| formula | symmetry | method | resistivity scaling figure of merit ρλ for the best axis [×10⁻¹⁶ Ω m²] |
|---|---|---|---|
| Zr$_9$Ta$_3$Ga$_8$Rh | P-4m2, tetragonal | ML-r²SCAN | 20.3 |